These notes report only estimates from a machine-learned model of what the named methods would give, not calculations or measurements. Some random noise has been added.

According to ML-predicted r2SCAN, the dopant segregation energy (positive if the dopant prefers the semiconductor interior to every interface site) for Ti at an interstitial site at the interface of LaSi2 on SiGe(001) (remark: an idealized interface) equals -2.6 eV.
This section concerns the Mo_i defect and the Pt interstitial side by side in GaAs, whose neutral-pair binding energy (positive when the pair is more stable than its separate neutral parts) in ML-predicted HSE06 is 0.7 eV.
For the nearest-neighbour pair of the F_i defect and As occupying one O site in HfO2 (P21/c), the pair dissociation energy (energy needed to split the neutral pair into isolated neutral defects) expected from ML-predicted HSE06 is 1.4 eV.
With the ML-predicted r2SCAN+rVV10 functional, the relaxed film-substrate work of separation for the La(111)/TaC(110) (rock salt structure) stack with a sheet density of 1.3e15 Cl atoms per cm² between the layers (remark: this method has passed no lab check, and failed one on pairs that react) works out to about 1.7 J/m².
